Machine-learning estimates for materials that may not exist (not calculations)

Y7Ga2In (I4/mmm) by ML-DFT (r2SCAN) -> ε2 at 633 nm 15.6
tetragonal Cr2IrNi9 intermetallic (#123) by ML-DFT (r2SCAN) -> ε2 at 633 nm 28.4
orthorhombic HoC2Si (#62) by ML-DFT (r2SCAN) -> ε2 at 633 nm 10.3
cubic ordered Mg1.5Zn1.5Au4 (#221) by ML-DFT (r2SCAN) -> ε2 at 633 nm 13.3
hexagonal YScPt4In2 intermetallic (#187) by ML-DFT (r2SCAN) -> ε2 at 633 nm 13.0
tetragonal VNbMnIr intermetallic (#99) by ML-DFT (r2SCAN) -> ε2 at 633 nm 30.2
orthorhombic Sc6Nb2Ge3As5 (#63) by ML-DFT (r2SCAN) -> ε2 at 633 nm 16.5
rhombohedral Zr6Pb4C3 (zirconium lead carbide) (#166) by ML-DFT (r2SCAN) -> ε2 at 633 nm 20.1
trigonal Y2Au3AgAl4 intermetallic (#164) by ML-DFT (r2SCAN) -> ε2 at 633 nm 10.1
tetragonal Pd4O3In (#139) by ML-DFT (r2SCAN) -> ε2 at 633 nm 12.5
trigonal Sc2ZrCo3 intermetallic (#164) by ML-DFT (r2SCAN) -> ε2 at 633 nm 17.0
LaSn (Pm-3m) by ML-DFT (r2SCAN) -> ε2 at 633 nm 17.6
Sc3N2O (P-3m1) by ML-DFT (r2SCAN) -> ε2 at 633 nm 0.9
tetragonal P2MoGa (#123) by ML-DFT (r2SCAN) -> ε2 at 633 nm 16.1
La3Mg4Al2 (I-42m) by ML-DFT (r2SCAN) -> ε2 at 633 nm 22.1
cubic SrRh3B (strontium rhodium boride) (#221) by ML-DFT (r2SCAN) -> ε2 at 633 nm 23.9
Nb2Ni2In (P42/mnm) by ML-DFT (r2SCAN) -> ε2 at 633 nm 30.6
monoclinic AuZn3Ge4 (gold zinc germanide) (#6) by ML-DFT (r2SCAN) -> ε2 at 633 nm 27.6
hexagonal CsC8 (caesium graphite) (#180) by ML-DFT (r2SCAN) -> ε2 at 633 nm 0.8
tetragonal YRuRh2C (yttrium ruthenium rhodium carbide) (#123) by ML-DFT (r2SCAN) -> ε2 at 633 nm 25.1
tetragonal YFe2GeSi (#107) by ML-DFT (r2SCAN) -> ε2 at 633 nm 15.8
monoclinic Pt6AlSe5 (platinum aluminum selenide) (#12) by ML-r2SCAN+rVV10 -> ε2 at 633 nm 20.3
Ca2PdAg (Amm2) by ML-DFT (r2SCAN) -> ε2 at 633 nm 11.7
orthorhombic ScAgZnSn intermetallic (#47) by ML-DFT (r2SCAN) -> ε2 at 633 nm 19.1